formula; symmetry; case; theory; remark; result
Ca4Nb2Se9; P21/c; -; ML-r2SCAN; -; static dielectric constant 27
NaCuF₃; #15; -; ML-r2SCAN; without LO-TO splitting; highest zone-center phonon frequency 519 cm-1
cubic Nb₃Al₂C(100) on fcc Rh(111); -; -; ML-r2SCAN+rVV10; this method failed a lab check; work of separation 4.8 J/m²
Ba₀.₅Pb₀.₅Hf₀.₇₅Ti₀.₂₅O₃/KTa₀.₅Nb₀.₅O₃ heterostructure on SrSnO₃(001); -; -; an ML model of a dielectric-dependent hybrid + SOC; this method failed a lab check; electron barrier from the first layer into the second -1.0 eV
AlTaO₄; #12; Hᵢ center; an ML model of the study of a defect (r2SCAN, against HSE06's band edges); further charges may be stable; defect's formation energy in mid-gap, under the growth that favours it 0.4 eV
SrCaCuO₃; #12; -; ML-r2SCAN and HSE06; -; electronic permittivity 4.2
amorphous Ge18S56Te26; -; -; ML-r2SCAN+rVV10; a learned potential made the glass; density 3.6 g/cm³
(B,La)Ox-inserted amorphous SiO₂/HfO₂ (inserted cations: 50% B, 50% La); -; -; ML-r2SCAN; "a learned potential made the glass; this method failed a lab check; the HfO2 is largely crystalline"; threshold shift -0.47 V
hexagonal BeO(11-20) on cuprite Cu₂O(110); -; -; ML-r2SCAN+rVV10; this method failed a lab check; work of separation 1.0 J/m²
Pd₃Mg/amorphous HfSiO₄ stack, with 2 interfacial O atoms per nm²; -; -; ML-r2SCAN; "a learned potential made the glass; this method failed a lab check"; effective work function 5.1 eV
La2YInC; P4/mmm; -; ML-r2SCAN; -; plasma frequency 1.5 eV
BiTeCl; P63mc; -; ML-r2SCAN; -; bulk modulus 17 GPa